Estimates from a network trained on simulations for possibly hypothetical materials.

Compound, Space group, System, Functional, Remark, Result
Ag2GaAlSe4, I-4, "interstitial H atom (H(i)), optimal growth conditions for forming the defect", ML-r2SCAN+rVV10 with HSE06 band edges, further charges may be stable, formation energy with Fermi level in mid gap 1.62 eV
Ag3BrSe4, I-42m, -, ML-r2SCAN meta-GGA, -, plasma energy in r2SCAN 1.93 eV
Ir4Si5(100)/FeSi2(110) Schottky contact, -, -, ML-r2SCAN+rVV10 with HSE06 band edges, this method failed a lab check, electron barrier 1.16 eV
ScV3H4, Pm-3m, "neutral vanadium vacancy (Vac(V)), vanadium-rich environment", ML-r2SCAN meta-GGA, -, defect formation energy 1.68 eV
SrLaFeTaO6, Pc, -, ML-r2SCAN+U, -, estimated band gap 2.53 eV
NaTl2VCl6, C2/m, -, ML-HSE06 hybrid DFT, -, estimated band gap 2.88 eV
hexagonal NbN(10-10) deposited on cubic SrZrO3(100), -, -, ML-r2SCAN+rVV10, this method failed a lab check, work of separation 1.63 J/m²
a-Mg0.45Sb0.32Si0.23, -, -, ML-r2SCAN with HSE06's shift, a learned potential made the glass; this method failed a lab check, estimated Tauc gap 1.36 eV
Al0.0625Ga0.9375As0.5P0.5/Al0.4375Ga0.5625As0.75Sb0.25 on InP(001), -, -, ML-HSE06+SOC, this method failed a lab check, hole barrier from the first layer into the second -0.04 eV
1L-ZrS3/TiSe2, -, -, ML-r2SCAN+rVV10 with HSE06 band edges, this method failed a lab check, electron barrier 0.77 eV
carbon in aluminum at 800 K, -, -, ML-r2SCAN meta-GGA, -, free energy of segregation to grain boundaries -0.45 eV
C24H28N4O14, P1, -, ML-r2SCAN+rVV10, -, hole mass 9.8 m_e
Pt7Hf6SnS28, R-3, -, ML-r2SCAN and r2SCAN+rVV10, -, static permittivity 14.6
MgSiN2, Pna21, -, ML-HSE06 hybrid DFT, -, electronic permittivity 4.01
LiZnP(110) deposited on RuSe2(100), -, -, ML-r2SCAN+rVV10, this method failed a lab check, work of separation 1.08 J/m²
In0.1875Al0.8125As/In0.4375Al0.0625Ga0.5As heterojunction (substrate: In0.25Al0.75As(001)), -, -, ML-HSE06+SOC, this method failed a lab check, hole barrier from the first layer into the second -0.46 eV
Al4Ga4Cl8O7, P31c, -, ML-HSE06 hybrid DFT, -, electronic permittivity 2.90
BaLi2Te2, I41/amd, -, ML-r2SCAN+rVV10, -, energy of formation -1.49 eV per atom
a-Se0.76Si0.14Ga0.1, -, -, ML-HSE06 hybrid DFT, a learned potential made the glass, estimated gap without tail states 2.21 eV
a-Si0.53P0.25K0.22O1.8, -, -, ML-r2SCAN+rVV10, a learned potential made the glass, Young's modulus 38.4 GPa
K2Pt3Te4, Fmmm, -, ML-r2SCAN+rVV10, -, hole mass 0.64 m_e
crystalline Mo3AlRu4 on HfSiO4, -, -, ML-r2SCAN meta-GGA, a learned potential made the glass, unrelaxed work of separation 1.53 J/m²
monolayer PtSe2 on Zn(0001), -, -, ML-r2SCAN+rVV10, -, unrelaxed work of separation 0.57 J/m²
Y3ZrRh4, R-3, -, ML-r2SCAN meta-GGA, -, shear modulus 32.1 GPa
a-Ge0.72Mg0.28O1.72, -, -, ML-r2SCAN meta-GGA, a learned potential made the glass, formation energy -2.29 eV/atom
a-Se0.71B0.24Te0.05, -, -, ML-r2SCAN+rVV10, a learned potential made the glass, density 3.89 g/cm³
NbSe3(10-1)/AlNbO4(001) Schottky contact, -, -, ML-r2SCAN+rVV10 with HSE06 band edges, this method failed a lab check, electron barrier 1.51 eV
1L-phosphorene/graphite, -, -, ML-r2SCAN+rVV10, -, unrelaxed work of separation 0.34 J/m²
TbHg2, P6/mmm, -, ML-r2SCAN meta-GGA, -, plasma frequency 5.44 eV
CaLaSn4(100) surface, Cmcm, -, ML-r2SCAN meta-GGA, -, work function 3.66 eV
"P42/mnm MgF2(110) on P4/nmm LaSF(001), fit 2", -, -, ML-r2SCAN+rVV10 with HSE06 band edges, -, valence offset (film less substrate) -4.15 eV
Tc2F5, P-421c, -, ML-r2SCAN meta-GGA, without LO-TO splitting, top optical phonon 628 cm⁻¹